Neither calculated nor measured, every value below is a machine-learned model's estimate of what the named method would find. Some random noise has been added.

If you need the segregation energy (dopant energy at the best interface site minus that inside the semiconductor) for the Cr interstitial located at the Si(111)/K boundary (remark: an idealized interface), ML-estimated r2SCAN gives -0.8 eV.
If ML-estimated r2SCAN is used for interstitial Mn placed at the PtSn4-on-Si(110) interface (remark: an idealized interface), the resulting energy of segregation (dopant at the optimal interface site minus dopant in the semiconductor) is -1.6 eV.
Applied to the first-neighbour pair formed by substitutional Sn and Nb occupying one Ge site in Ge (Fd-3m), ML-estimated HSE06 gives the binding energy (neutral pair relative to its separate neutral parts, positive if bound) as 0.2 eV.
As for the 1NN complex of Ta at an interstitial site with a single As vacancy in BAs (F-43m), the neutral-pair binding energy with ML-estimated HSE06 comes out at about 4.3 eV.
For the S4V cluster in Si (Fd-3m) after capturing the W_i defect, ML-estimated HSE06 gives the incremental binding energy (separate cluster and interstitial minus the combined complex, all neutral) as 0.71 eV.
Note that the ML-estimated r2SCAN interfacial segregation energy (energy at the preferred interface site, taking the semiconductor interior as zero) for the vanadium interstitial at the interface between NiGe (MnP type) and Ge(111) (remark: an idealized interface) is about -2.4 eV.
According to ML-estimated HSE06, the pair binding energy for GaP (F-43m) with one vanadium atom in an interstitial position sitting right next to Cu on the Ga sublattice (remark: all defects neutral) equals 3.0 eV.
Within ML-estimated HSE06, the sequential binding energy (energy with which the preformed neutral cluster holds one further neutral interstitial) for the Fe_i defect bound to a vacant site bordered by three Sb in substitutional positions in Si comes to about 2.13 eV.
What does ML-estimated HSE06 give for the pair binding energy of a defect pair in In0.5Ga0.5As, with In and Ga in alternate (001) planes (the real alloy is mostly random) with substitutional P on the In site next to substitutional Au on the Ga site (remark: all defects neutral)? about 1.56 eV.
The defect-pair binding energy obtained with ML-estimated HSE06 for the first-neighbour pair formed by the Ti_i defect and Sb at a site normally held by Si in Si3N4 (P63/m) (remark: all defects neutral) is about 0.6 eV.
Entry for the Mo(110)/BaO-ended BaTiO3(001) (cubic perovskite structure) interface with O at a coverage of 0.89 ML (remark: this method failed a lab check: a work of adhesion's change between two substrates): ML-estimated r2SCAN+rVV10 interfacial work of separation (both surfaces relaxed, impurity retained by the one that binds it more strongly) = about 1.0 J/m2.
ML-estimated r2SCAN puts the segregation energy per atom (most stable interface position minus a position inside the semiconductor) for the Pd interstitial at the interface of LaNi3 on Si(111) (remark: an idealized interface) at about -2.0 eV.
What does ML-estimated HSE06 give for the binding energy (cost of moving the two defects far apart, all species neutral) of the vanadium-on-Ca substitution as a nearest neighbour of the Sn-on-Ca substitution in fluorite CaF2? 1.30 eV.
At the ML-estimated HSE06 level, the binding energy of the added interstitial for the Ga2V complex in Ge with the Au_i defect attached (remark: all defects neutral) is 4.32 eV.
With ML-estimated r2SCAN, the segregation energy (energy change on moving the dopant from inside the semiconductor to its most stable interface site) for Fe at an interstitial site where WSi2 meets Ge(110) (remark: an idealized interface) is -3.13 eV.
[ML-estimated r2SCAN] The work of separation for an overlayer of AgMg(110) on MoB(112) (α-MoB structure) with 5.2 atoms of C per square nanometre at the buried interface (remark: not checked against measurements) is 1.94 J/m².
If ML-estimated HSE06 is used for the C_i defect directly beside the Si_Cu substitutional defect in cuprite Cu2O (remark: all defects neutral), the resulting pairwise binding energy is about 1.81 eV.
